Estimates for ideal, clean interfaces

Rb$_2$Se$_3$(010) (Cmc2$_1$) deposited on SnF$_4$(001) (I4/mmm) / ML-predicted r²SCAN+rVV10 / work of separation 0.44 J/m²
Ta$_5$N$_6$(10-10) (P6$_3$/mcm) deposited on LiCl(100) (Fm-3m) / ML-predicted r²SCAN+rVV10 (remark: this method failed a lab check: work of separation) / work of separation 1.17 J/m²
CoSi$_2$(111) (Fm-3m) deposited on In$_2$Ge$_2$O$_7$(010) (C2/m) / ML-predicted r²SCAN+rVV10 (remark: this method failed a lab check: work of separation) / work of separation 1.93 J/m²
P63/mmc Zr(10-11) on C2/m Ni3Sn4(001) / ML-predicted r²SCAN+rVV10 / work of separation 3.36 J/m²
Ac$_2$O$_3$(0001) (P-3m1) deposited on Ba$_2$ZnN$_2$(110) (I4/mmm) / ML-predicted r²SCAN+rVV10 / work of separation 0.99 J/m²
V$_3$Si(110) (Pm-3n) deposited on RuAl(110) (Pm-3m) / ML-predicted r²SCAN+rVV10 / work of separation 4.66 J/m²
IrAs$_3$(100) (Im-3) deposited on BaTiO$_3$(100) (P4mm) / ML-predicted r²SCAN+rVV10 / work of separation 0.57 J/m²
ScS(100) (Fm-3m) deposited on TiAlN$_2$(110) (P4/mmm) [rock salt (100)] / ML-predicted r²SCAN+rVV10 / work of separation 0.8 J/m²
Ti$_3$AlN(110) (Pm-3m) deposited on Pt(111) (Fm-3m) / ML-predicted r²SCAN+rVV10 / work of separation 5.94 J/m²
Be(0001) on Si-ended La2SiO5(010) (X1 oxyorthosilicate structure) / ML-predicted r²SCAN+rVV10 (remark: this method failed a lab check: a work of adhesion's change between two substrates) / work of separation 0.77 J/m²
Pb(001) on RuB2(110) (ruthenium diboride structure) / ML-predicted r²SCAN+rVV10 (remark: this method has passed no lab check, and failed one on pairs that react) / work of separation 1.6 J/m²
Mg$_2$Si(110) (Fm-3m) deposited on AgInSe$_2$(101) (I-42d) / ML-predicted r²SCAN+rVV10 / work of separation 1.07 J/m²
Fe$_3$Al(110) (Fm-3m) deposited on PtS(101) (P4$_2$/mmc) / ML-predicted r²SCAN+rVV10 (remark: this method failed a lab check: work of separation) / work of separation 2.84 J/m²
W(110) on PdSi(011) (MnP structure) / ML-predicted r²SCAN+rVV10 (remark: this method has passed no lab check, and failed one on pairs that react) / work of separation 3.83 J/m²
TiSb$_2$(101) (I4/mcm) deposited on TiO$_2$(110) (P4$_2$/mnm) / ML-predicted r²SCAN+rVV10 (remark: this method failed a lab check: work of separation) / work of separation 0.92 J/m²
SrSn$_2$As$_2$(0001) (R-3m) deposited on Cu$_3$Au(110) (Pm-3m) / ML-predicted r²SCAN+rVV10 / work of separation 1.3 J/m²
Ti$_2$AlN(0001) (P6$_3$/mmc) deposited on Ca$_2$V$_2$O$_7$(001) (P-1) / ML-predicted r²SCAN+rVV10 (remark: this method failed a lab check: work of separation) / work of separation 2.83 J/m²
I4/mmm Li2CN2(101) on P63/mmc MoSe2(0001) / ML-predicted r²SCAN+rVV10 / work of separation 0.3 J/m²
In(001) (I4/mmm) deposited on NbAs$_2$(001) (C2/m) / ML-predicted r²SCAN+rVV10 / work of separation 1.87 J/m²
Ti$_5$Te$_4$(110) (I4/m) deposited on GdGaO$_3$(100) (Pnma) / ML-predicted r²SCAN+rVV10 (remark: this method failed a lab check: work of separation) / work of separation 0.71 J/m²
Nb$_3$S$_4$(10-10) (P6$_3$/m) deposited on InP(110) (F-43m) / ML-predicted r²SCAN+rVV10 (remark: this method failed a lab check: work of separation) / work of separation 1.18 J/m²
NdB$_6$(111) (Pm-3m) deposited on MoS$_2$(0001) (R3m) / ML-predicted r²SCAN+rVV10 (remark: this method failed a lab check: work of separation) / work of separation 0.45 J/m²
TaSb$_2$(20-1) (C2/m) deposited on Cu$_3$VS$_4$(110) (P-43m) / ML-predicted r²SCAN+rVV10 (remark: this method failed a lab check: work of separation) / work of separation 0.83 J/m²
ErMg(110) (Pm-3m) deposited on Ti$_2$GaN(0001) (P6$_3$/mmc) / ML-predicted r²SCAN+rVV10 / work of separation 3.15 J/m²
Y$_5$Ge$_3$(10-10) (P6$_3$/mcm) deposited on LaRh$_2$(110) (Fd-3m) / ML-predicted r²SCAN+rVV10 / work of separation 3.06 J/m²
Sc$_2$Se$_3$(001) (Fddd) deposited on Y$_3$TaO$_7$(100) (C222$_1$) / ML-predicted r²SCAN+rVV10 / work of separation 1.05 J/m²
CuS$_2$(100) (Pa-3) deposited on WSi$_2$(001) (I4/mmm) / ML-predicted r²SCAN+rVV10 / work of separation 1.74 J/m²
Zr(0001) on top of V-terminated V$_3$Si(111) / ML-predicted r²SCAN+rVV10 (remark: this method has passed no lab check, and failed one on pairs that react) / work of separation 4.1 J/m²
I4/mcm Ir3Si(110) on P63/mmc Cr2AlC(0001) / ML-predicted r²SCAN+rVV10 / work of separation 6.09 J/m²
V$_3$Sb(110) (Pm-3n) deposited on AlF$_3$(01-12) (R-3c) / ML-predicted r²SCAN+rVV10 (remark: this method failed a lab check: work of separation) / work of separation 1.04 J/m²
P42/mnm MoO2(100) on P63mc MoN(11-20) / ML-predicted r²SCAN+rVV10 / work of separation 2.6 J/m²
Bi(0001) (R-3m) deposited on NbIr(100) (P4/mmm) / ML-predicted r²SCAN+rVV10 / work of separation 2.39 J/m²